Estimates for ideal, clean interfaces

* Ir(100) on top of Zr<sub>5</sub>Te<sub>4</sub>(100): ML-r²SCAN+rVV10 work of separation 3.28 J/m²
* Fm-3m KH(110) on Pnma PrScO3(001): ML-r²SCAN+rVV10 work of separation 0.93 J/m²
* CoAl(110) on top of MoP(10-10): ML-r²SCAN+rVV10 work of separation 3.13 J/m²
* BaSnO<sub>3</sub>(100) on top of LiZnP(110): ML-r²SCAN+rVV10 work of separation 1.39 J/m²
* Sr<sub>4</sub>P<sub>2</sub>O(001) on top of AgTaF<sub>6</sub>(001): ML-r²SCAN+rVV10 work of separation 1.47 J/m²
* Cu<sub>6</sub>Sn<sub>5</sub>(001) on top of Hf<sub>3</sub>Te<sub>2</sub>(001): ML-r²SCAN+rVV10 work of separation 0.62 J/m²
* Gd<sub>2</sub>BiO<sub>2</sub>(001) on top of NiSb(10-10): ML-r²SCAN+rVV10 work of separation 2.22 J/m²
* Sr<sub>2</sub>In<sub>2</sub>O<sub>5</sub>(100) on top of Ba<sub>2</sub>In<sub>2</sub>O<sub>5</sub>(100): ML-r²SCAN+rVV10 work of separation 4.5 J/m²
* Cu<sub>2</sub>O(110) on top of cubic CdSe(100): ML-r²SCAN+rVV10 work of separation 1.44 J/m²
* Ni<sub>3</sub>N(10-11) on top of HfRu(110): ML-r²SCAN+rVV10 work of separation 4.44 J/m²
* SmRh(111) on top of PrOI(001): ML-r²SCAN+rVV10 (remark: this method failed a lab check: work of separation) work of separation 0.52 J/m²
* Ta<sub>2</sub>Ni(110) on top of RbSmS<sub>2</sub>(10-14): ML-r²SCAN+rVV10 (remark: this method failed a lab check: work of separation) work of separation 2.07 J/m²
* Fe<sub>3</sub>Al(110) on top of RuP<sub>2</sub>(101): ML-r²SCAN+rVV10 (remark: this method failed a lab check: work of separation) work of separation 3.47 J/m²
* Cmcm NaAlF4(010) on R-3c NdAlO3(01-12): ML-r²SCAN+rVV10 work of separation 1.12 J/m²
* FeP<sub>2</sub>(101) on top of cubic ZnS(110): ML-r²SCAN+rVV10 work of separation 0.87 J/m²
* MgF<sub>2</sub>(100) on top of Sc<sub>2</sub>Si<sub>2</sub>O<sub>7</sub>(110): ML-r²SCAN+rVV10 work of separation 1 J/m²